Estimated by a model fitted to DFT

| Crystal | Case | Method | Remark | Ε(+1/0) above the valence band maximum [eV] |
|---|---|---|---|---|
| silicon | O_Si substitutional defect immediately neighbouring a single Cl interstitial | ML-estimated HSE06 | shallow levels aren't counted | 0.66 |